Machine-learning estimates, not calculations

[ML-predicted hybrid DFT (HSE06)] wurtzite gallium nitride (P63mc), F interstitial neighboring a Na interstitial (remark: shallow levels aren't counted): (2+/+) level relative to the valence band maximum = 0.29 eV
[surrogate hybrid DFT (HSE06)] ordered Hf0.5Zr0.5O2 (Pc), Ca atom occupying a Hf lattice site neighboring a W atom occupying a Zr lattice site, chemically ordered alloy (remark: shallow levels aren't counted): (3-/4-) level relative to the valence band maximum = 5.31 eV